Approximate values: calculated results with some random noise added.

In the case of interstitial Si (Si_i) diffusion in tetragonal ZrO2 (net charge +4) (remark: The lowest form's or the saddle's largest moves, in the smaller cell and then in HSE06, add up to over 0.8 Å, so HSE06's value is less sure), the three-dimensional migration energy from approximate r2SCAN meta-GGA is 2.99 eV.
Here the relative solute energy in bulk Si0.5Ge0.5 (solute in bulk Si taken as zero) for Cu as an interstitial at the interface of Si0.5Ge0.5 on Si(001) (1.69×10¹⁴ per cm²) (remark: another sort of site lies lower; the alloy is an ordered stand-in) is given by approximate r2SCAN meta-GGA as about 0.3 eV.
Modelling a tetragonal YSi2(001)/Bi2O2Se(112) Schottky contact (remark: this method failed a lab check: a barrier's change between two metals on one substrate) with approximate r2SCAN+rVV10 with HSE06 band edges, one finds that the φBn is -0.8 eV.
According to approximate r2SCAN meta-GGA, the unrelaxed W_sep for crystalline TaC/a-HfSiO4, with 2 O/nm² at the interface (remark: a learned potential made the glass) equals 2.53 J/m².
Using approximate r2SCAN+rVV10 with HSE06 band edges, we find that the band offset CBM(HfS2) − CBM(ZrNCl) for a vertical HfS2/ZrNCl heterostructure of monolayers is -0.62 eV.
Property: band offset VBM(Si0.8125Ge0.1875) − VBM(Si0.96875Sn0.03125); system: the SiGe (Ge fraction 0.1875)–SiSn (Sn fraction 0.03125) heterointerface, coherently strained to (001)-oriented Si0.96875Sn0.03125; approximate HSE06+SOC value: 0.18 eV.
The approximate r2SCAN+rVV10 with HSE06 band edges value of the band offset CBM(SnS2) − CBM(SbI3) for a vertical SnS2/SbI3 heterostructure of monolayers is about -0.7 eV.
